Estimates, from a fitted model

Each compound, then its ML-estimated enthalpy of formation [eV/atom]
Al2Gd2Mg: -0.41
NaPr3O6: -3.2
Fe6MoO12: -1.7
potassium thioarsenate (K3AsS4): -1.0
europium(III) iodide (EuI3): -1.5
Ca3O7W2: -2.8
AsBa4OSb: -1.7
ClCoO: -1.0
Cu3Sc: -0.22
H2Ir0.95Ru0.05O3: -0.9
Cd8K3Mg2Te14V: -0.65
ClO6Rb3Sn: -1.4
Ta5Ge3: -0.40
Ge1.01S0.1Te0.9: -0.22
bismuth selenochloride (BiSeCl): -0.67
N2PbS: 0.32
AlF3H12O6: -1.6
Br28Cd2Cs12Si3: -1.6
O7Pt2Tb2: -2.2
Au10Ge3: 0.01
AgCPd3: 0.05
Cr4Cd2Ge3Se14: -0.58
HgS2: -0.17
Ba2As2WO9: -2.4
CuF7Na5: -2.7
Zr0.67Y0.33O1.893: -3.8
NbSi5: -0.29
B2Ce: -0.70
Bi2Ge3S6: -0.40
O3Sm8: -1.7
TeI2: -0.09
AlGa3: -0.05